Rough figures, taken from calculations and perturbed at random.

For interface sample 2 of amorphous Ni0.50(Si,Ge)0.50 on Si0.5Ge0.5 with Ge replaced by Sb in layer 3 (site 4, 4-fold coordinated by Si), the ΔE_seg (bulk reference) expected from approximate r²SCAN (VASP, unrelaxed) is -0.56 eV.
For a system consisting of a-Ti0.50(Si,Ge)0.50/Si0.5Ge0.5 contact sample 16 with interstitial B in the film (site 3, neighbors: 3 Ti, 4 Ge, 1 Si), the approximate r²SCAN (VASP, relaxed, k points: 4) ΔE_seg (bulk reference) is about -0.2 eV.
In the approximate r²SCAN (Ansatz, on VASP's structure) description of the S-for-Ge substitution at plane 4, site 3 (1 Ge + 3 Si coordination) in a-Ti0.33(Si,Ge)0.67-on-Si0.5Ge0.5 contact sample 4, the ΔE_seg (bulk reference) is -0.37 eV.
For the Si0.5Ge0.5/amorphous Ti0.33(Si,Ge)0.67 interface (sample 4) with Ga in place of Si at site 1 of layer 5 (neighboring atoms: 1 Ge and 3 Si), approximate HSE06 (VASP, unrelaxed) gives the ΔE_seg (bulk reference) as about -0.84 eV.
With the approximate r²SCAN (VASP, relaxed) functional, the ΔE_seg (bulk reference) for antimony replacing silicon at site 1 (surrounded by 2 Pt and 2 Si) in atomic plane 1 of sample 2 of an amorphous Pt0.50Si0.50 contact on silicon works out to about -0.8 eV.
